These calculated values have been blurred a little, so none is exact

* hcp Ti, vacancy-mediated manganese diffusion on the titanium sublattice: approximate r²SCAN migration energy barrier E_m parallel to the (0 0 1) plane 0.49 eV
* Si (Fd-3m), Ti migration by the interstitial mechanism, diamond-cubic, charge 0, unpaired electrons: 2: approximate r²SCAN 3D migration barrier 1.61 eV
* rutile SnO2, interstitial cobalt (Co_i) diffusion, +2 charge state, unpaired electrons: 3: approximate r²SCAN migration energy barrier along the [0 0 1] direction 0.38 eV
* polar orthorhombic HfO2, interstitial sulfur (S_i) diffusion, +2 charge state: approximate HSE06 migration energy barrier along the [0 0 1] direction 1.41 eV
* rutile GeO2, vacancy-mediated aluminum diffusion on the germanium sublattice, -5 charge state: approximate r²SCAN (remark: The guest and the vacancy have formal charges of one sign, so they may repel, and be kept together only by the definition) migration energy barrier along the [1 -1 0] direction 3.03 eV
* GaP (F-43m), C migration by the interstitial mechanism, zinc-blende, charge +2: approximate r²SCAN 3D migration barrier 0.76 eV
* θ-Al2O3, vacancy-mediated sulfur diffusion on the oxygen sublattice, neutral: approximate r²SCAN (remark: At the highest saddle the closed shell isn't the lowest electronic state) migration energy barrier along the [0 1 0] direction 4.38 eV
* CdTe, interstitial zirconium (Zr_i) diffusion, +4 charge state: approximate r²SCAN 3D migration barrier 1.3 eV
* garnet Al5Y3O12, vacancy-mediated nitrogen diffusion on the oxygen sublattice, +1 charge state: approximate r²SCAN 3D migration barrier 1.14 eV
* fluorite-type CaF2, vacancy-mediated cadmium diffusion on the calcium sublattice, -2 charge state: approximate r²SCAN 3D migration barrier 1.84 eV
* Si3N4 (P63/m), O migration by the interstitial mechanism, β-phase, charge 0: approximate r²SCAN migration energy barrier along the [0 0 1] direction 1 eV
* hexagonal La2O3, interstitial zinc (Zn_i) diffusion, neutral: approximate r²SCAN migration energy barrier E_m parallel to the (0 0 1) plane 0.74 eV
* Nb (Im-3m), B migration by the interstitial mechanism, bcc: approximate r²SCAN 3D migration barrier 0.7 eV
* AlN, interstitial iron (Fe_i) diffusion, neutral, unpaired electrons: 2: approximate r²SCAN (remark: 2 of the search's elastic bands or relaxations gave no result, which could hide a lower path) migration energy barrier E_m parallel to the (0 0 1) plane 0.87 eV
* GaSb, interstitial lithium (Li_i) diffusion, +1 charge state: approximate r²SCAN 3D migration barrier 0.82 eV
* anatase TiO2, interstitial copper (Cu_i) diffusion, +1 charge state: approximate r²SCAN 3D migration barrier 0.36 eV